Surrogate-model predictions

- TaIr$_{3}$(100) on a ZrPtGe(100) substrate: ML-predicted r2SCAN+rVV10 ideal work of separation (W$_{sep}$) 5.4 J/m2
- Be(10$\bar{1}$1) on a Cr$_{3}$C$_{2}$(001) substrate: ML-predicted r2SCAN+rVV10 ideal work of separation (W$_{sep}$) 4.1 J/m2
- TaC(100) on a Tl(0001) substrate: ML-predicted r2SCAN+rVV10 ideal work of separation (W$_{sep}$) 1.1 J/m2
- Pt$_{2}$Si(112) on a ScSi(010) substrate: ML-predicted r2SCAN+rVV10 ideal work of separation (W$_{sep}$) 3.2 J/m2
- trigonal La$_{2}$O$_{3}$(0001) on a SrY$_{2}$O$_{4}$(100) substrate: ML-predicted r2SCAN+rVV10 ideal work of separation (W$_{sep}$) 1.1 J/m2
- MgAs$_{4}$(100) on a Bi$_{2}$MoO$_{6}$(100) substrate: ML-predicted r2SCAN+rVV10 ideal work of separation (W$_{sep}$) 0.7 J/m2
- ZrAl$_{3}$(001) on a Ru(10$\bar{1}$1) substrate: ML-predicted r2SCAN+rVV10 ideal work of separation (W$_{sep}$) 5 J/m2
- Ba$_{3}$V$_{2}$O$_{8}$(01$\bar{1}$2) on an AlP(110) substrate: ML-predicted r2SCAN+rVV10 ideal work of separation (W$_{sep}$) 1.3 J/m2
- hexagonal CdSe(11$\bar{2}$0) on a RbNdO$_{2}$(10$\bar{1}$4) substrate: ML-predicted r2SCAN+rVV10 ideal work of separation (W$_{sep}$) 0.7 J/m2
- R-3m CuAlO2(01-12) on I-4 ZnGa2Te4(100): ML-predicted r2SCAN+rVV10 ideal work of separation (W$_{sep}$) 0.3 J/m2
- TiS$_{3}$(001) on a RbLuO$_{2}$(10$\bar{1}$4) substrate: ML-predicted r2SCAN+rVV10 ideal work of separation (W$_{sep}$) 0.5 J/m2
- Pd$_{7}$Se$_{2}$(001) on a ScPd$_{3}$(110) substrate: ML-predicted r2SCAN+rVV10 ideal work of separation (W$_{sep}$) 3 J/m2
- F-43m ScNiBi(110) on P6/mmm Li3N(10-10): ML-predicted r2SCAN+rVV10 ideal work of separation (W$_{sep}$) 1.3 J/m2
- Ra(110) on an IrO$_{2}$(100) substrate: ML-predicted r2SCAN+rVV10 ideal work of separation (W$_{sep}$) 3.5 J/m2
- Cr(100) on an Y$_{3}$Ge$_{4}$(001) substrate: ML-predicted r2SCAN+rVV10 ideal work of separation (W$_{sep}$) 2.4 J/m2
- monoclinic MoO$_{2}$(10$\bar{1}$) on a CuAl$_{2}$(110) substrate: ML-predicted r2SCAN+rVV10 ideal work of separation (W$_{sep}$) 2.6 J/m2
- SrZnO$_{2}$(001) on an Al$_{4}$C$_{3}$(0001) substrate: ML-predicted r2SCAN+rVV10 ideal work of separation (W$_{sep}$) 1.8 J/m2
- Ibam Na3AgO2(110) on Fm-3m SrF2(110): ML-predicted r2SCAN+rVV10 ideal work of separation (W$_{sep}$) 1 J/m2
- Pmmn Cu3Al(100) on P2/c MgWO4(010): ML-predicted r2SCAN+rVV10 (remark: this method failed a lab check: work of separation) ideal work of separation (W$_{sep}$) 0.9 J/m2
- TbTe(100) on an YCu$_{5}$(0001) substrate: ML-predicted r2SCAN+rVV10 ideal work of separation (W$_{sep}$) 1.6 J/m2
- Ru(10$\bar{1}$1) on a TaON(100) substrate: ML-predicted r2SCAN+rVV10 (remark: this method failed a lab check: work of separation) ideal work of separation (W$_{sep}$) 2 J/m2
- B-ended MoB$_{2}$(0001)–Ir(111) interface: ML-predicted r2SCAN+rVV10 (remark: this method has passed no lab check, and failed one on pairs that react) separation work 4.1 J/m2
- Cmcm SrSn(001) on Fm-3m Co(110): ML-predicted r2SCAN+rVV10 ideal work of separation (W$_{sep}$) 1.9 J/m2
- IrF$_{3}$(10$\bar{1}$1) on a PtS(101) substrate: ML-predicted r2SCAN+rVV10 ideal work of separation (W$_{sep}$) 0.9 J/m2